Estimates for ideal, clean interfaces

With surrogate r2SCAN+rVV10, we obtain for ruthenium diboride-type OsB2(210) with a K(110) overlayer (remark: this method has passed no lab check, and failed one on pairs that react) an ideal work of separation (W_sep) of 1.35 J/m^2.